Estimates, from a fitted model

Table. ML-estimated band-gap energy [eV].
Rb2NaVO4 is 3.90
RbK2AlCl6 is 6.70
CsInGeO4 (Pna21) is 4.11
K0.95Rb0.05TiAsO5 is 3.23
AlTe3Bi is 0.50
KAl3Mn8O21 is 1.74
SrSi0.99C0.01N2 is 4.24
Ag5(AsO4)Te is 1.54
Ba0.95Pb0.05Se is 3.05
tetragonal AsKOSe (P4/nmm, tetragonal) is 2.27
CsMg0.1W1.9O6 is 3.26
CdSnSb2 is 0.09
HoAlS3 is 3.14
KGdCl4 is 5.75
Li2CdSiSe4 is 2.82
KTbSrS3 is 3.71